# Output of a DFT surrogate for real and hypothetical materials (not calculations)

cubic BaCs₆F₈ (#225)
functional: ML-DFT (r2SCAN)
elastic modulus c11: 46 GPa

rhombohedral LiPF₆ (#148)
functional: ML-DFT (r2SCAN)
elastic modulus c11: 49 GPa

triclinic Zr₃P₄O₁₄ (#2)
functional: ML-r2SCAN+U
elastic modulus c11: 120 GPa

hexagonal Nb₃Ge₅Mo₂Ir₅ (#194)
functional: ML-DFT (r2SCAN)
elastic modulus c11: 375 GPa

monoclinic Sr₂Ba₃Si₂N₆ (#15)
functional: ML-DFT (r2SCAN)
elastic modulus c11: 133 GPa

tetragonal Pd₇Ga₂In₃Mg₆Sr (#122)
functional: ML-DFT (r2SCAN)
elastic modulus c11: 122 GPa

hexagonal SnAl₅Sr₅ (#187)
functional: ML-DFT (r2SCAN)
elastic modulus c11: 69 GPa

monoclinic Mg₃Ca₂O₈ (#12)
functional: ML-r2SCAN+U
elastic modulus c11: 189 GPa

tetragonal HfMgZn₂SiPt₁₁ (#139)
functional: ML-DFT (r2SCAN)
elastic modulus c11: 308 GPa

rhombohedral Ru₃Ni₂Mn₉Ta₆Zr₁₀ (#160)
functional: ML-DFT (r2SCAN)
elastic modulus c11: 245 GPa

rhombohedral Sc₈P₃Se₄S (#166)
functional: ML-r2SCAN+rVV10
elastic modulus c11: 177 GPa

monoclinic MgCuHgF₇ (#14)
functional: ML-DFT (r2SCAN)
elastic modulus c11: 110 GPa